Surrogate-model predictions

| compound | theory | remark | work of separation [J/m²] |
|---|---|---|---|
| Ti(10-10) [P63/mmc] on a V2B3(111) [Cmcm] substrate | ML-estimated r2SCAN+rVV10 | - | 5.32 |
| NbN(10-10) [P-6m2] on a CaSe(100) [Fm-3m] substrate | ML-estimated r2SCAN+rVV10 | this method failed a lab check: work of separation | 0.64 |
| Co(0001) bonded to YAlO3(010) | ML-estimated r2SCAN+rVV10 | this method failed a lab check: a work of adhesion's change between two substrates | 1.98 |
| Ti2InN(0001) [P63/mmc] on a ZnSe(110) [F-43m] substrate | ML-estimated r2SCAN+rVV10 | this method failed a lab check: work of separation | 2.67 |